Estimates, from a fitted model

ML-estimated band gap energy [eV]:
Hf$_{0.1}$In$_{0.9}$N$_{1.15}$ is 1.56
Tl2BiGaSe4 is 1.12
NbPH4O6 is 4.51
TlFe(SO$_3$)$_2$ is 3.09
Rb$_2$Si$_2$Hg$_3$S$_8$ is 2.85
Al$_4$GeO$_4$ is 2.95
BaEu6Ge3B6H2O26 is 3.49
CuHF is 3.35